{"formula": "DyY2Ti4Ru2Rh9", "sg": "P3, #143", "case": "(10-10) surface plane", "xc": "ML-DFT-r2SCAN", "vacuum work function [eV]": 3.68}
{"formula": "La4Y3Sc3C8", "sg": "P31m", "xc": "ML-DFT-PBEsol", "modulus of rigidity (G) [GPa]": 29.0}
{"formula": "Y3Ti2Te2Se5", "sg": "P4/mbm, #127", "xc": "ML-r²SCAN+rVV10", "modulus of rigidity (G) [GPa]": 36.5}
{"formula": "LaGaWO6", "sg": "P2/c, #13", "xc": "ML-DFT-HSE06", "high-frequency dielectric constant": 4.23}